## Ta6RhSr2 in P-3m1
ML-r2SCAN+rVV10 results
resistivity–mean free path product along the best axis: 12.9 ×10⁻¹⁶ Ω m²

## Co2MnTiTa2Te15 in Cmcm
ML-r2SCAN+rVV10 results
resistivity–mean free path product along the best axis: 26.9 ×10⁻¹⁶ Ω m²

## Pd8Ag in I4/mmm
ML-r²SCAN results
resistivity–mean free path product along the best axis: 7.0 ×10⁻¹⁶ Ω m²

## W3Au2Y in R3c
ML-r²SCAN results
resistivity–mean free path product along the best axis: 17.8 ×10⁻¹⁶ Ω m²

## Bi3Sr5Br in P63/mcm
ML-r2SCAN+rVV10 results
resistivity–mean free path product along the best axis: 539 ×10⁻¹⁶ Ω m²

## BiCe2Se in R-3m
ML-r2SCAN+rVV10 results
resistivity–mean free path product along the best axis: 34.0 ×10⁻¹⁶ Ω m²

## CuSc6P2 in P-62m
ML-r²SCAN results
resistivity–mean free path product along the best axis: 14.2 ×10⁻¹⁶ Ω m²

## PuGe3Sb6Pd10 in I4/mmm
ML-r²SCAN results
resistivity–mean free path product along the best axis: 14.3 ×10⁻¹⁶ Ω m²

## Ca5Sr6 in Immm
ML-r²SCAN results
resistivity–mean free path product along the best axis: 36.2 ×10⁻¹⁶ Ω m²

## LaCu5Mg7 in Imm2
ML-r²SCAN results
resistivity–mean free path product along the best axis: 13.9 ×10⁻¹⁶ Ω m²

## Sc3ZrAl4 in Pmma
ML-r²SCAN results
resistivity–mean free path product along the best axis: 18.8 ×10⁻¹⁶ Ω m²

## Y9CoSb9Ru2 in I-4m2
ML-r²SCAN results
resistivity–mean free path product along the best axis: 33.3 ×10⁻¹⁶ Ω m²

## BiMg4Sr5 in P4/mmm
ML-r²SCAN results
resistivity–mean free path product along the best axis: 18.7 ×10⁻¹⁶ Ω m²

## Al2Au4MgCa in R-3m
ML-r²SCAN results
resistivity–mean free path product along the best axis: 10.4 ×10⁻¹⁶ Ω m²

## RhGa3 in Cmmm
ML-r²SCAN results
resistivity–mean free path product along the best axis: 9.8 ×10⁻¹⁶ Ω m²

## Ge2BiPd58Se9 in I-4
ML-r2SCAN+rVV10 results
resistivity–mean free path product along the best axis: 20.2 ×10⁻¹⁶ Ω m²

## Au4Ca2SrLa in R-3m
ML-r²SCAN results
resistivity–mean free path product along the best axis: 14.1 ×10⁻¹⁶ Ω m²

## SrNiRuRh in Pmmm
ML-r²SCAN results
resistivity–mean free path product along the best axis: 9.3 ×10⁻¹⁶ Ω m²

## Cu3O4 in R-3m
ML-r2SCAN+rVV10 results
resistivity–mean free path product along the best axis: 19.5 ×10⁻¹⁶ Ω m²

## MnWB in P-62m
ML-r²SCAN results
resistivity–mean free path product along the best axis: 15.9 ×10⁻¹⁶ Ω m²

## Pd2TeSe6 in P-31m
ML-r2SCAN+rVV10 results
resistivity–mean free path product along the best axis: 25.6 ×10⁻¹⁶ Ω m²

## Mo2GeSi in P-6m2
ML-r²SCAN results
resistivity–mean free path product along the best axis: 11.2 ×10⁻¹⁶ Ω m²

## Rh3MgY2 in P6222
ML-r²SCAN results
resistivity–mean free path product along the best axis: 15.6 ×10⁻¹⁶ Ω m²

## Cs2La4Sn3Pd3Au in P4/mmm
ML-r²SCAN results
resistivity–mean free path product along the best axis: 26.3 ×10⁻¹⁶ Ω m²